Estimates from a network trained on simulations for real and hypothetical materials (not first-principles results).

Al₃ZnBa (space group I4mm, no. 107) / ML-hybrid DFT (HSE06) / estimated energy band gap: 0.00 eV
Ir₄Ba₂F₁₇ (space group R3m, no. 160) / ML-hybrid DFT (HSE06) / estimated energy band gap: 0.17 eV
Hf3TeSe5 (space group P31m) / ML-hybrid DFT (HSE06) / estimated energy band gap: 0.83 eV
CuBi₂S₄ (space group Pnma, no. 62) / ML-hybrid DFT (HSE06) / estimated energy band gap: 0.00 eV
CrI₂Cl (space group Immm, no. 71) / ML-hybrid DFT (HSE06) / estimated energy band gap: 1.62 eV
melilite-type ZnCa₂Ge₂O₇ / ML-DD-r²SCANH with spin-orbit coupling / estimated energy band gap: 6.73 eV
BiAgSn (space group F-43m, no. 216) / ML-hybrid DFT (HSE06) / estimated energy band gap: 0.00 eV
LaHgYb (space group P6₃/mmc, no. 194) / ML-hybrid DFT (HSE06) / estimated energy band gap: 0.00 eV
CuMn3F8 (space group C2/m) / ML-hybrid DFT (HSE06) / estimated energy band gap: 2.67 eV
Si₂ON₂ (space group I4₁32, no. 214) / ML-GW (G0W0@r²SCAN) / estimated energy band gap: 7.81 eV
In₃Mg₃Ca₄Si₃As₄P (space group P3m1, no. 156) / ML-hybrid DFT (HSE06) / estimated energy band gap: 0.71 eV
InBa₃Se₄ (space group Fm-3m, no. 225) / ML-hybrid DFT (HSE06) / estimated energy band gap: 0.00 eV
PCuZnO₃ (space group P2₁/m, no. 11) / ML-hybrid DFT (HSE06) / estimated energy band gap: 2.63 eV
Cr₂SiAg₃BiTe₈ (space group P-3m1, no. 164) / ML-hybrid DFT (HSE06) / estimated energy band gap: 0.00 eV
W₇TeF₄₈ (space group Immm, no. 71) / ML-HSE06+D3 / estimated energy band gap: 5.90 eV
Cd10GeTe6S6 (space group Pmm2) / ML-HSEsol / estimated energy band gap: 0.94 eV
HfAlSbO₆ (space group P4₂nm, no. 102) / ML-hybrid DFT (HSE06) / estimated energy band gap: 4.71 eV
NbInSr₂O₆ (space group Fm-3m, no. 225) / ML-GW (G0W0@r²SCAN) / estimated energy band gap: 5.79 eV
V₃Si₅Hg₃W₃S₃ (space group P-3m1, no. 164) / ML-hybrid DFT (HSE06) / estimated energy band gap: 0.00 eV
Pa₂SrO₆ (space group Pbcn, no. 60) / ML-DD-r²SCANH with spin-orbit coupling / estimated energy band gap: 5.83 eV
Pt₄PdTe₈ (space group R-3m, no. 166) / ML-hybrid DFT (HSE06) / estimated energy band gap: 0.00 eV
KTlMgF6 (space group P42nm) / ML-hybrid DFT (HSE06) / estimated energy band gap: 5.50 eV
AlZnMgCuSe₄ (space group I-4, no. 82) / ML-DD-r²SCANH with spin-orbit coupling / estimated energy band gap: 2.78 eV
ordered CdTe₀.₅S₀.₅ (space group R-3m, no. 166) / ML-hybrid DFT (HSE06) / estimated energy band gap: 0.00 eV